Output of a DFT surrogate for materials that may not exist (not simulated directly):

Calculations on Au solute in Cu at 900 K with ML-DFT-r2SCAN yield a free energy of segregation to grain boundaries of -0.3 eV.
With ML-DFT-r2SCAN, we obtain for Fe solute in Ag at 600 K a free energy of segregation to grain boundaries of -0.1 eV.